About these data: all values are estimated by a machine-learned model of the named method and are neither calculated nor measured. Some random noise has been added.

For the segregation energy (negative when the best interface site is more stable than a site inside the semiconductor) of one Cr atom in an interstitial position at the plane of contact between Ta and Ge(100) (remark: an idealized interface), ML-estimated r2SCAN meta-GGA yields -3.0 eV.
Result for one Co atom in an interstitial position at the junction of LuSi (CrB type) and SiGe(100) (remark: an idealized interface), ML-estimated r2SCAN meta-GGA level, interfacial dopant segregation energy: about -1.1 eV.
For the binding energy of the added interstitial of Nb at an interstitial site attached to a dopant-vacancy complex of composition Bi2V in diamond-cubic Ge (Fd-3m) (remark: all defects neutral), ML-estimated HSE06 hybrid DFT yields 1.8 eV.
The ML-estimated r2SCAN meta-GGA data give the interface segregation energy (referenced to the dopant inside the semiconductor, negative if the best interface site attracts it) for Sb on the Si sublattice at the interface of Pt₃Sn (relaxed from COD 1523555) on Si(100) (remark: an idealized interface) as about -1.2 eV.
Q: What is the ML-estimated HSE06 hybrid DFT binding energy (positive if they attract) (between neutral defects) for Ta on Si's site next to interstitial vanadium in diamond cubic Si (Fd-3m)? A: 1.81 eV.
For the relaxed interfacial work of separation for a film of W(110) on α-cristobalite-structured SiO₂(111) with a sheet density of 9.5e14 Cl atoms per cm² at the interface (remark: this method failed a lab check: a work of adhesion's change between two substrates), the ML-estimated r²SCAN+rVV10 value is 0.44 J/m².
With ML-estimated HSE06 hybrid DFT, the binding energy for neutral defects (isolated defects minus complex) for a substitutional P dopant paired with a substitutional W dopant in Si is 1.9 eV.
